ML-r²SCAN+rVV10 gives ML PbI$_2$ contacted by Pd(111) an energy per unit area to separate the interface into unrelaxed slabs of 1.1 J m-2.
ML-r²SCAN with HSE06's shift predicts that amorphous Hf78Lu22 oxide (remark: a learned potential made the glass; this method failed a lab check) has a predicted optical band gap E$_g$ from the Tauc plot of 5.5 eV.
ML-r²SCAN+U predicts that brownmillerite Sr$_2$MnAlO$_5$ has a hole effective mass of 2.4 m₀.
ML-r²SCAN+rVV10 gives OsB$_2$(110) with a Pt(111) overlayer (remark: this method failed a lab check) a reversible work per unit area to separate the interface into two free surfaces of 4.1 J m-2.